Values estimated by a neural network:

1. amorphous Si90N10 at 2.264 g/cm³: ML-r²SCAN+rVV10 (remark: a learned potential made the glass) formation energy per atom 0.11 eV per atom
2. amorphous AsSbSe (atomic ratio As:Sb:Se = 14:6:80): ML-r²SCAN+rVV10 (remark: a learned potential made the glass) formation energy per atom 0.02 eV per atom
3. amorphous Mo34B28Al33W5: ML-DFT (r2SCAN) (remark: a learned potential made the glass) formation energy per atom -0.08 eV per atom
4. amorphous Sb37As30Se33: ML-r²SCAN+rVV10 (remark: a learned potential made the glass) formation energy per atom -0.02 eV per atom